Surrogate-model predictions

compound, space group, system, method, result
"SiGe, ordered as zinc blende (the real alloy is random)", -, Cd_Si substitutional defect paired with the Sn_Ge substitutional defect at nearest-neighbour distance, ML-predicted HSE06, pair binding energy for a Fermi level at the valence band's top 0.18 eV
2H-WSe2, -, nearest-neighbour configuration of substitutional Hf on the W site and Ti substituting for W, ML-predicted HSE06, pair binding energy (Hf_W(0) + Ti_W(-1) → Hf_W–Ti_W(-1)) 0.21 eV
h-BN, P63/mmc, La_B-Co_i pair, ML-HSE06, binding energy for E_F pinned at the conduction band's bottom 1.63 eV
α-Al2O3, -, complex of substitutional In on the Al sublattice and a Mn_i interstitial, ML-estimated HSE06, binding energy (positive if they attract) (Fermi level at mid-gap) 0.2 eV
litharge-type SnO, -, W substituting for Sn in the first coordination shell of a single Br atom replacing O, ML-HSE06, binding energy at E_F = mid-gap -0.3 eV
bixbyite In2O3, Ia-3, As-on-In substitution and Y on the In sublattice on neighbouring sites, ML-estimated HSE06, binding energy (attraction positive) for As_In(0) + Y_In(0) → As_In–Y_In(0) 0.21 eV
periclase (MgO), -, N on O's site next to interstitial Be, ML-HSE06, binding energy (positive if they attract) (between neutral defects) 4.06 eV
cubic diamond (C), -, vanadium substitutional neighboring a W substitutional, estimated HSE06 hybrid DFT, binding energy (positive if they attract) (vanadium_C(+1) + W_C(+1) → vanadium_C–W_C(+2)) 1.16 eV
zinc-blende BAs, -, C_B substitutional defect immediately neighbouring one Zr atom in place of a host B atom, ML-predicted HSE06, binding energy (positive if they attract) (between neutral defects) 1.15 eV
HfSiO4, I41/amd, Ga_Hf substitutional defect next to Sc substituting for Si, surrogate HSE06, pair binding energy (Ga_Hf(0) + Sc_Si(+1) → Ga_Hf–Sc_Si(+1)) 1.26 eV
monoclinic HfO2, "P2_1/c, monoclinic", nitrogen on the oxygen site complexed with vanadium at an interstitial site, estimated HSE06, binding energy (positive if they attract) (N_O(-1) + vanadium_i(+1) → N_O–vanadium_i(0)) 0.77 eV
α-quartz SiO2, -, Ca on Si's site next to interstitial Cu, ML-estimated HSE06, energy released by the reaction Ca_Si(0) + Cu_i(+1) → Ca_Si–Cu_i(+1) 2.85 eV
"crystalline InGaZnO4, with Ga and Zn ordered in rows", -, oxygen atom occupying a zinc site beside lanthanum at an indium site, ML-HSE06, binding energy for all-neutral constituents 0.66 eV
"Hf0.5Zr0.5O2 in hafnia's polar orthorhombic form, with Hf and Zr in alternate (001) planes", -, nearest-neighbour configuration of Y occupying one Hf site and a vacancy on the Hf sublattice, ML-HSE06, reaction energy gain for Y_Hf(-1) + v_Hf(-4) → Y_Hf–v_Hf(-5) -0.45 eV
hexagonal La2O3, -, Ba on the La site next to a Zr atom occupying a La site, surrogate HSE06, binding energy in the neutral charge state 4.53 eV
ZrSiO4, I41/amd, nearest-neighbour configuration of substitutional Al on the Si site and the Be_i defect, ML-estimated HSE06, complex binding energy for total charge +1 1.19 eV